{"formula": "FeZn2Rh", "sg": "P4/mmm", "case": "neutral iron vacancy, at the Fe-rich extreme", "xc": "ML-r2SCAN", "E_form [eV]": 0.65}
{"formula": "melt-quenched amorphous 37.6Y2O3–49.6SiO2–6.8B2O3–6Nb2O5 (mol%)", "xc": "ML-r2SCAN with HSE06's shift", "remark": "a learned potential made the glass; this method failed a lab check", "estimated Tauc gap [eV]": 4.85}
{"formula": "(100) BaHoAgTe3 surface", "sg": "C2/m", "xc": "ML-r2SCAN+rVV10", "remark": "4f levels left out", "E_vac − E_VBM [eV]": 4.93}
{"formula": "Pt2CuZn6", "sg": "C2/m", "xc": "ML-r2SCAN", "plasma energy ħω_p [eV]": 6.75}
{"formula": "neptunium dodecaboride", "sg": "C2/c", "case": "Np/B site exchange, charge: 0", "xc": "ML-r2SCAN", "ΔE for site exchange of a nearby atom pair [eV]": 8.19}
{"formula": "La4Mg3Ge", "sg": "P4/mmm", "xc": "ML-r2SCAN", "plasma energy ħω_p [eV]": 2.50}
{"formula": "Rh(111)/BeAl2O4(100) interface", "xc": "ML-r2SCAN+rVV10", "remark": "this method failed a lab check", "work of separation W_sep [J/m²]": 1.71}
{"formula": "R-3m As(0001) on I23 Bi12GeO20(110)", "xc": "ML-r2SCAN+rVV10 with HSE06 band edges", "remark": "this method failed a lab check", "electron injection barrier [eV]": 1.34}
{"formula": "Ni2CoTi3(PO4)6", "sg": "R3", "xc": "ML-r2SCAN+U", "shear modulus G [GPa]": 62}
{"formula": "lead(II) oxide", "sg": "Pbcm", "case": "nitrogen-for-oxygen substitution", "xc": "an ML model of the study of a defect (r2SCAN+rVV10, against HSE06's band edges)", "remark": "further charges may be stable", "defect formation energy (DFE) with E_F at the center of the band gap, under defect-favoring growth conditions [eV]": 2.64}
{"formula": "single-layer WSe2 supported on Zr(0001)", "xc": "ML-r2SCAN+rVV10", "work per unit area to rigidly separate the interface [J/m²]": 1.81}
{"formula": "La3Ta4SiGe3Bi2As", "sg": "P-31m", "xc": "ML-r2SCAN", "formation energy from the elements [eV per atom]": -0.66}
{"formula": "GaAs/MgS0.5Se0.5 on Al0.0625Ga0.9375As(001)", "xc": "ML-HSE06 with spin–orbit coupling", "remark": "this method failed a lab check", "barrier height for holes going from GaAs to MgS0.5Se0.5 [eV]": 2.05}
{"formula": "NaI(100) (Fm-3m) on NiSi(111) (Pnma)", "xc": "ML-r2SCAN+rVV10", "remark": "this method failed a lab check", "work of separation W_sep [J/m²]": 0.67}
{"formula": "ScPd3(110) (Pm-3m) on Si(100) (Fd-3m)", "xc": "ML-r2SCAN+rVV10", "remark": "this method failed a lab check", "work of separation W_sep [J/m²]": 3.67}
{"formula": "Pm-3n Nb3Au(100) on R-3m CuGaO2(01-12)", "xc": "ML-r2SCAN+rVV10 with HSE06 band edges", "remark": "this method failed a lab check", "electron injection barrier [eV]": 0.80}
{"formula": "RuAl(100) (Pm-3m)/AlGaAs2(100) (P-4m2) [zincblende (110)]", "xc": "ML-r2SCAN+rVV10 with HSE06 band edges", "remark": "this method failed a lab check", "electron injection barrier [eV]": 0.96}
{"formula": "(112) La6Dy2Al3Fe12Ni surface", "sg": "P-4m2", "xc": "ML-r2SCAN", "workfunction [eV]": 2.99}
{"formula": "TlPbBrO6", "sg": "P6322", "xc": "ML-r2SCAN", "static ε_r": 19.6}
{"formula": "Be2PbWO6", "sg": "P21/c", "xc": "ML-r2SCAN", "mean κ_lat at 300 K with no phonon–isotope scattering (r2SCAN phonon BTE) [W/(m K)]": 2.08}
{"formula": "(110) PdCu2S surface", "sg": "Cmcm", "xc": "ML-r2SCAN", "surface energy σ [J/m²]": 0.64}
{"formula": "SrZrO3(010) (Pnma) on YOF(0001) (R-3m)", "xc": "ML-r2SCAN+rVV10 with HSE06 band edges", "barrier height for holes going from SrZrO3 to YOF [eV]": 0.66}
{"formula": "Pa2GaSn7Sb4", "sg": "P4mm", "xc": "ML-r2SCAN", "estimated band gap E_g [eV]": 0.00}
{"formula": "NiB(110) (Cmcm)/SrCuAs(10-10) (P63/mmc)", "xc": "ML-r2SCAN+rVV10 with HSE06 band edges", "remark": "this method failed a lab check", "electron injection barrier [eV]": 0.75}
{"formula": "C2H5O6As", "sg": "P21/c", "xc": "ML-r2SCAN+rVV10", "estimated band gap E_g [eV]": 5.25}
{"formula": "ZrO2(110) (Fm-3m) on MgNb2O6(100) (Pbcn)", "xc": "ML-r2SCAN+rVV10", "remark": "this method failed a lab check", "work of separation W_sep [J/m²]": 2.29}
{"formula": "Sr2MoS3", "sg": "P-1", "case": "evaluated at temperature T = 300 K", "xc": "ML-r2SCAN", "isotopically pure lattice thermal conductivity [W/(m K)]": 2.91}
{"formula": "Zn(0001)/rutile-type TiO2(101) interface", "xc": "ML-r2SCAN+rVV10 with HSE06 band edges", "electron injection barrier [eV]": 0.37}
{"formula": "(010) Cs2Hg3SiTe6 surface", "sg": "C2/c", "xc": "ML-r2SCAN", "E_vac − E_VBM [eV]": 4.55}
{"formula": "fcc platinum", "case": "Cu as a dilute alloying solute", "xc": "ML-r2SCAN", "enthalpy of dissolution of the solute from its elemental form [eV]": -0.45}
{"formula": "amorphous Ho0.7Lu0.3O0.91N0.39 on SiGe", "xc": "ML-r2SCAN with hybrid band edges", "remark": "a learned potential made the glass; this method failed a lab check; 4f levels left out", "electron injection barrier [eV]": 1.43}
{"formula": "AgCd3InS5", "sg": "P1", "case": "silver on the cadmium site, in the growth limit that most favours this defect", "xc": "ML-r2SCAN+rVV10 with HSE06 band edges", "remark": "further charges may be stable", "formation energy for E_F in the middle of the band gap [eV]": 0.44}